Estimates, from a fitted model

ML-estimated Debye θ [K]:
Ti4Pd2O = 312
As0.1Cr0.9 = 494
Mo5P1.19B1.81 (I4/mcm) = 491
Dy2Co2N3 = 404
Cd(TiSn)6 = 342
Nb2V1.75Si2.25 = 546
LiNi2Ge = 354
Ce2Zn = 165